Compound & Symmetry & Theory & Incompressibility [GPa] \\
\hline
trigonal CaAc4Ti4O15 & P3c1 & ML-r²SCAN & 157 \\
orthorhombic BaPtZnS3 & Cmcm & ML-r²SCAN & 54 \\
tetragonal Sr3B14 & P4/mmm & ML-r2SCAN+rVV10 & 131 \\
cubic CaNi & Pm-3m & ML-r²SCAN & 51.9 \\
orthorhombic In2Ga4Sn & Cmmm & ML-r²SCAN & 49.9 \\
monoclinic Zr3CrB3OsRu4Au2 & P2/m & ML-r²SCAN & 223 \\
triclinic Ti13Cu2Ni11Pd2 & P1 & ML-r²SCAN & 167 \\
CaY5Mg4 & P4/mmm & ML-r²SCAN & 37.8 \\